amorphous Zr55Bi35Ba10 oxide was studied in ML-r2SCAN+rVV10 (remark: a learned potential made the glass), where its formation energy relative to the pure elements equals -2.86 eV/atom.

amorphous Ge20Se62Te18 was studied in ML-r2SCAN+D3 (remark: a learned potential made the glass), where its energy of formation (E_form) equals -0.08 eV/atom.

A (101) slab of tetragonal MgAl2GeP4 [I-42m, tetragonal] (from the bulk band edges) was studied in ML-HSE, where its VBM depth below vacuum equals 5.60 eV.

Within ML-HSE, N on O's site in Be3ZnO4 [Cmmm] (remark: further charges may be stable) is found to have an ε(0/-) − E_v of 1.70 eV.

A (118) slab of tetragonal NiPt2S3 [I-4m2, tetragonal] was studied in ML-r²SCAN, where its E_surf equals 0.97 J m⁻².

non-crystalline Ta28As15Sb41Te16 was studied in ML-r2SCAN+rVV10 (remark: a learned potential made the glass), where its Young's modulus E equals 50.1 GPa.

A (11-20) slab of rhombohedral BaW6S8 [R-3, rhombohedral] was studied in ML-RPBE, where its H adsorption energy (RPBE) equals 0.30 eV.

Within ML-r²SCAN, monoclinic AuGaS2 [Cc, monoclinic] is found to have an electronic contribution to the dielectric constant of 6.81.

non-crystalline 87.6TiO2·12.4Bi2O3 was studied in ML-r²SCAN (remark: a learned potential made the glass), where its static dielectric constant equals 32.8.

cubic LiPtAl2 [Fm-3m, cubic] was studied in ML-r²SCAN, where its Drude plasma frequency equals 7.24 eV.

amorphous Ta0.5Lu0.5O1.71N0.19 on top of 4H-SiC was studied in ML-r2SCAN with hybrid band edges (remark: a learned potential made the glass; this method failed a lab check), where its conduction-band offset ΔE_c (Ta0.5Lu0.5O1.71N0.19 minus 4H-SiC) equals 0.13 eV.

Within ML-r2SCAN+rVV10, the Ccce AuSn4(010)/R-3m BaNiF6(10-10) interface (remark: this method failed a lab check) is found to have a W_sep of 1.60 J m⁻².

Within ML-r²SCAN, rhombohedral MgCr10CdCu3Se20 [R3m, rhombohedral] is found to have a shear modulus μ of 25.1 GPa.

Within an ML model of a dielectric-dependent hybrid+SOC, the junction between LaGaO3 and Ba0.5Ca0.5HfO3, strained to PbZr0.5Ge0.5O3 (001) (remark: this method failed a lab check) is found to have a valence-band edge of LaGaO3 above that of Ba0.5Ca0.5HfO3 of 0.45 eV.

Within ML-r2SCAN+rVV10, the Fm-3m Tl2PtCl6(111)/P-3m1 TiS2(0001) interface (remark: this method failed a lab check) is found to have a W_sep of 0.25 J m⁻².

A Si-on-Ba substitution (Si_Ba) in orthorhombic BaAu2GeS4 [C2221, orthorhombic] was studied in ML-HSE (remark: further charges may be stable), where its ε(+/0) − E_v equals 0.20 eV.

the junction between GaSb and GaAs0.1875P0.5Sb0.3125, strained to GaAs (001) was studied in ML-HSE06+SOC (remark: this method failed a lab check), where its conduction-band edge of GaAs0.1875P0.5Sb0.3125 above that of GaSb equals 0.17 eV.

Within ML-r2SCAN with HSE06 band edges, the V2C/ZnS(110) interface (remark: this method failed a lab check) is found to have a Schottky barrier to the conduction band of 1.12 eV.

the junction between Sr0.5Pb0.5TiO3 and LaScO3, strained to K0.5Ag0.5Ta0.75Sb0.25O3 (001) was studied in an ML model of a dielectric-dependent hybrid+SOC (remark: this method failed a lab check), where its conduction-band edge of LaScO3 above that of Sr0.5Pb0.5TiO3 equals 2.64 eV.

amorphous Sc0.7Si0.3ON0.43 on top of 4H-SiC was studied in ML-r2SCAN with hybrid band edges (remark: a learned potential made the glass; this method failed a lab check), where its conduction-band offset ΔE_c (Sc0.7Si0.3O1N0.43 minus 4H-SiC) equals 0.85 eV.

The interchange of one Ag atom and one Sb atom in orthorhombic Ag3SbSe4 [Pmn21, orthorhombic] (charge: 0) was studied in ML-r²SCAN, where its swap energy ΔE_swap for two nearby atoms equals 1.88 eV.

Within ML-DD-RSH-CAM, a Rh-on-La substitution (Rh_La) in rhombohedral SrLaAsSe [R3m, rhombohedral] (remark: further charges may be stable) is found to have an ε(+/0) − E_v of 0.28 eV.

B vacancy in Zn8B5Sb10I [Imma] was studied in ML-r2SCAN with HSE06 band edges (remark: further charges may be stable), where its ε(+/0) − E_v equals 0.25 eV.

A (110) slab of tetragonal RbSc3Ru2Sn [P4/nmm, tetragonal] was studied in ML-r²SCAN, where its electron work function equals 3.02 eV.

Within ML-HSE, trigonal SbGeS3 [P-31m, trigonal] is found to have a formation enthalpy of -0.24 eV/atom.

Within ML-r²SCAN, orthorhombic Ce2Ir2O7 [Pnnm, orthorhombic] is found to have a formation enthalpy of -2.29 eV/atom.

A (01-12) slab of rhombohedral FeTiO3 [R-3, rhombohedral] (from the bulk band edges) was studied in ML-r2SCAN+U, where its VBM depth below vacuum equals 4.86 eV.

Within ML-r²SCAN, monoclinic Ca2PtTiO6 [P21/c, monoclinic] (T/K = 300) is found to have a k_L (no isotope scattering) of 6.6 W/(m K).

Within ML-r2SCAN+rVV10, the I41md NbAs(103)/I-4 InPS4(100) interface (remark: this method failed a lab check) is found to have a W_sep of 0.53 J m⁻².

Within ML-r²SCAN, hexagonal VNb3As6 [P6322, hexagonal] is found to have a K_0 of 129 GPa.

Within ML-HSE, Hg vacancy in Cu2HgAsS4 [Pmn21] (remark: further charges may be stable) is found to have an ε(0/-) − E_v of 0.06 eV.

Within ML-r2SCAN+rVV10, bilayer NbOsTe4 (remark: this method failed a lab check) is found to have a work of separation W_sep of 0.374 J m⁻².